Estimates, from a fitted model

Columns: ML-estimated bulk modulus B [gigapascals]; ML-estimated Debye temperature [K]; ML-estimated atomic volume [Å³]; ML-estimated heat of formation [eV/atom]
TiCr0.3B1.7 | 223 960 9.32 -0.94
YbMn5SbP2 | 80 320 15.86 -0.59
Co4InLiO8 (F-43m, #216) | 182 460 10.02 -1.54
Li15Ga4 | 23.1 320 16.91 -0.19
CuMnSO6 | 61 400 11.62 -1.43
Er2Ge4N6Sn | 117 420 14.30 -0.62
Mn2Te | 44.1 210 18.93 -0.23
MnBiNO2 (I4/mmm, #139) | 91 290 13.20 -1.06
SrPb2V2O8 | 56 280 15.08 -2.28
FeAsRh | 155 290 13.80 -0.35
Er2Hf2O7 | 175 460 12.87 -3.85
YPd2Sb2 | 92 200 21.0 -0.87
Mn0.53LaGa0.47O3 | 162 430 12.03 -3.03
GdMn5CrSi6 | 158 610 13.28 -0.43
Ru0.3Ag0.7 | 144 270 15.97 0.31
BaFe2Ag14O11 | 97 210 15.03 -0.67
Sr4Dy2Cu2O9 | 112 400 14.13 -2.82
Ba1.7033Ca0.1087H2.618Br | 29.1 230 21.8 -1.21
BaY4Fe2O10 | 145 450 13.32 -3.18
Cd2Sc3Sb3O14 | 179 490 11.74 -2.43
Zn2Rh2O7 | 192 460 10.64 -1.10
Be3Al1.96Y0.04Si6O18 | 179 800 11.67 -3.20
Sc0.6Zr0.3F3.4 | 70 460 14.05 -4.03
ordered Ru2Ga0.5Al0.5 | 238 380 13.80 -0.25
La3AlO6 | 125 400 15.48 -3.72
TlNd2NbO6 | 104 320 15.20 -3.05
NdSbO4 | 145 420 13.46 -2.66
TbHf2 | 74 200 25.5 -0.08
Y2FeBiO6 | 135 400 13.45 -2.68
CsCrO2 | 64 290 17.67 -2.07
Pmmn Ca3SbP | 44.1 310 28.6 -1.23
YbTi2Sb2 | 72 220 22.4 -0.78